Task: estimate the ML-r2SCAN meta-GGA result for Ti2Mn2Ir2AuAl in P-1, triclinic.
Answer: cohesive energy with spin-orbit coupling 5.1 eV/atom

Q: What does ML-r2SCAN meta-GGA give for KGdBeF6 in P21/m?
A: The r2SCAN gap without the coupling is 6.7 eV.

Q: What does ML-r²SCAN+U shifted to the HSE06 gap give for SrCa2F6 in P-31m, trigonal?
A: The estimated onset above band gap is 0.15 eV.

Task: estimate the ML-r²SCAN+U result for MnSn(MoO4)2 in P21/m, monoclinic.
Answer: hole density of states mass 7 m_e

Q: What does ML-r2SCAN meta-GGA give for Sr7LaAl28 in P-31m, trigonal?
A: The resistivity times mean free path along best axis is 22 ×10⁻¹⁶ Ω m².

Q: What does ML-HSE06 hybrid DFT give for RbZn2(LuO3)F2 (10-14) in R32, rhombohedral (from the bulk band edges)?
A: The electron affinity is 2.1 eV.

Task: estimate the ML-r²SCAN+rVV10 shifted to the HSE06 gap result for C17H12Ru2O in P-1, triclinic.
Answer: birefringence at long wavelengths 0.21

Task: estimate the ML-r²SCAN+rVV10 result for GeS2 in P63mc.
Answer: highest phonon frequency 399 cm-1